These notes report only estimates from a machine-learned model of what the named methods would give, not calculations or measurements. Some random noise has been added.

With ML-predicted r2SCAN, the interfacial work of separation for Au(001) bonded to rutile-type SnO2(100) with a sheet density of 5.5e14 H atoms per cm² in between (remark: not checked against measurements) is 0.2 J/m2.
For the PdIn/Ge(001) interface with an extra Pd atom between lattice sites (remark: an idealized interface), ML-predicted r2SCAN gives the dopant segregation energy (best interface site relative to the semiconductor interior, negative if the interface is preferred) as -2.0 eV.
When the nearest-neighbour configuration of a single Ag interstitial and interstitial Mo in MoS2 (P63/mmc) is treated with ML-predicted HSE06, the neutral-state binding energy is 0.5 eV.
If you need the separation energy per unit area (after relaxation, impurity kept on the side that minimizes the energy) for a layer of Cu(111) on a substrate of zircon-type HfSiO4(101) with 11.4 atoms of Cl per square nanometre sandwiched between them (remark: not checked against measurements), ML-predicted r2SCAN gives 0.3 J/m2.
At the ML-predicted HSE06 level, the defect binding energy (pair and separate parts all uncharged, positive means bound) for silicon containing As on a host lattice site and substitutional Mo as nearest neighbours is 1.19 eV.
The ML-predicted r2SCAN impurity-modified work of separation for the Ir(111)/Fe2P-type Pd2Si(11-21) interface with N at 13.2 atoms per nm² (remark: not checked against measurements) is 0.7 J/m2.
